AgTaP2O6(P2O7) in P212121, No. 19, H in an interstitial position (H_i) by an ML model of the study of a defect (r2SCAN, against HSE06's band edges, with one trapped carrier's self-interaction removed) (remark: further charges may be stable) → defect formation energy E_f (E_F at midgap, most favorable chemical potentials) 0.66 eV
Fm-3m Pd(110) on P-3m1 Ge2Sb2Te5(0001) by ML-r2SCAN+rVV10 with HSE06 band edges (remark: this method failed a lab check) → electron injection barrier 0.22 eV
Y2Ta2C3 in C2/m, No. 12 by ML-HSE06 hybrid DFT → estimated E_g 0.00 eV
Be14Co3Al4Mg14 (010) surface in Cmmm, No. 65 by ML-r2SCAN meta-GGA → specific surface energy 0.80 J/m²
Rh with In in solid solution (600 K) by ML-r2SCAN meta-GGA → segregation free energy at grain boundaries (ΔF_seg) -0.53 eV
Hf3BeO in Cmcm, (001) surface by ML-r2SCAN meta-GGA → specific surface energy 2.14 J/m²
CaHf7C4N4 (11-20) surface in R3m, No. 160 by ML-r2SCAN meta-GGA → specific surface energy 2.22 J/m²
TlTaS3 in Pnma, No. 62, S-site N (N_S) by ML-HSE06 hybrid DFT (remark: further charges may be stable) → (0/-1) defect level above the top of the valence band 0.07 eV
Ni with Tl in solid solution (800 K) by ML-r2SCAN meta-GGA → segregation free energy at grain boundaries (ΔF_seg) -0.96 eV
Sc4PdZnGa2 in R-3m by ML-r2SCAN meta-GGA → bulk modulus B 94 GPa
junction between PbTi0.75Zr0.25O3 and lanthanum lutetium oxide, strained to KNbO3 (001) by an ML model of a dielectric-dependent hybrid + SOC (remark: this method failed a lab check) → valence band step from LaLuO3 to PbZr0.25Ti0.75O3 0.45 eV
terbium nitride (100) (Fm-3m) on an InGaN2 (010) (Pmc21) [wurtzite (10-10)] substrate by ML-r2SCAN+rVV10 (remark: this method failed a lab check) → separation work 1.37 J/m²